Estimates for ideal, clean interfaces

crystal & theory & remark & work of separation [J/m^2] \\
\hline
Pm-3m RuAl(100) on R-3c LaAlO3(11-20) & estimated r2SCAN+rVV10 & this method failed a lab check: work of separation & 2 \\
RuP$_{2}$(101)/orthorhombic CsPbBr$_{3}$(010) junction & estimated r2SCAN+rVV10 & - & 0.6 \\
NbSe$_{2}$(0001)/Te(10$\bar{1}$0) junction & estimated r2SCAN+rVV10 & this method failed a lab check: work of separation & 0.4 \\
NdZn(100)/β-W(111) junction & estimated r2SCAN+rVV10 & - & 3.9 \\
LuMg(100)/BaMoO$_{3}$(100) junction & estimated r2SCAN+rVV10 & - & 3.2 \\
P63/mmc Ti3AlC2(0001) on R-3m SmSI(0001) & estimated r2SCAN+rVV10 & this method failed a lab check: work of separation & 1 \\
NdOCl(001)/InGaSb$_{2}$(001) [zincblende (100)] junction & estimated r2SCAN+rVV10 & - & 0.2 \\
SrHg(111)/In(101) junction & estimated r2SCAN+rVV10 & - & 1.3 \\
Pm-3m Cu3Au(111) on R-3 MnTiO3(0001) & estimated r2SCAN+rVV10 & this method failed a lab check: work of separation & 1.2 \\
MoB(001)/Ti$_{9}$Se$_{2}$(010) junction & estimated r2SCAN+rVV10 & - & 3.1 \\
Ta$_{3}$Al$_{2}$C(100)/MgCu$_{2}$(100) junction & estimated r2SCAN+rVV10 & - & 3.6 \\
Sm$_{2}$O$_{2}$Te(101)/NaN$_{3}$(01$\bar{1}$2) junction & estimated r2SCAN+rVV10 & - & 0.6 \\
TaRu(101)/HoHg(100) junction & estimated r2SCAN+rVV10 & - & 3.2 \\
MoSi$_{2}$(110)/Tl$_{2}$O(0001) junction & estimated r2SCAN+rVV10 & this method failed a lab check: work of separation & 1 \\
Si(111)/CdTe(110) junction & estimated r2SCAN+rVV10 & - & 1.4 \\
In(101) on a MgTiO$_{3}$(0001) substrate & estimated r2SCAN+rVV10 & this method failed a lab check: a work of adhesion's change between two substrates & 0.6 \\
Nb$_{3}$B$_{4}$(001)/Mo(110) junction & estimated r2SCAN+rVV10 & - & 4.7 \\
NiSi(011)/Ar(111) junction & estimated r2SCAN+rVV10 & this method failed a lab check: work of separation & 0.2 \\
CoAl(100)/CuGaO$_{2}$(01$\bar{1}$2) junction & estimated r2SCAN+rVV10 & this method failed a lab check: work of separation & 2.3 \\
Au(100)/ScAlO$_{3}$(001) junction & estimated r2SCAN+rVV10 & this method failed a lab check: work of separation & 0.9 \\
LiTl(110)/AgYTe$_{2}$(100) junction & estimated r2SCAN+rVV10 & this method failed a lab check: work of separation & 0.8 \\
TaTe$_{2}$(20$\bar{1}$)/Ir(111) junction & estimated r2SCAN+rVV10 & - & 1.5 \\
Pm-3m YMg(110) on P-62m NaO(10-10) & estimated r2SCAN+rVV10 & this method failed a lab check: work of separation & 4.4 \\
Cu(110)/ScAuSn(110) junction & estimated r2SCAN+rVV10 & this method failed a lab check: work of separation & 2.8 \\
TaB$_{2}$(10$\bar{1}$1)/TiB$_{2}$(10$\bar{1}$1) junction & estimated r2SCAN+rVV10 & - & 5.5 \\
Pb(100)/RuIn$_{3}$(001) junction & estimated r2SCAN+rVV10 & this method failed a lab check: work of separation & 1.3 \\
TaN(10$\bar{1}$1) [P$\bar{6}$2m]/TiS$_{3}$(101) junction & estimated r2SCAN+rVV10 & this method failed a lab check: work of separation & 1.1 \\
Fm-3m PbSe(100) on Pm-3m K3OI(110) & estimated r2SCAN+rVV10 & - & 0.4 \\
P4/mmm TaRu(101) on Fm-3m CdF2(110) & estimated r2SCAN+rVV10 & this method failed a lab check: work of separation & 2.4 \\
WN(0001)/Mo(110) junction & estimated r2SCAN+rVV10 & - & 7 \\
Mo$_{3}$B$_{2}$(100)/LaMg$_{2}$(100) junction & estimated r2SCAN+rVV10 & - & 3.3 \\
Hf(0001) on a La$_{2}$SiO$_{5}$($\bar{1}$01) substrate & estimated r2SCAN+rVV10 & this method failed a lab check: a work of adhesion's change between two substrates & 1.6 \\